Estimates from a network trained on simulations for known or invented materials (not calculations):

Compound	Symmetry	Case	Method	Remark	Result
orthorhombic IrRuLa2Ge4	Amm2	-	ML-r2SCAN	-	reflectance at 450 nm 41.9 %
cubic CdS2	Pa-3	H interstitial (H_i), at the chemical potential limit most favorable to the defect	ML-r²SCAN with HSE06 band edges	further charges may be stable	defect formation energy ΔHD,q (q = +1, EF = EV) 1.12 eV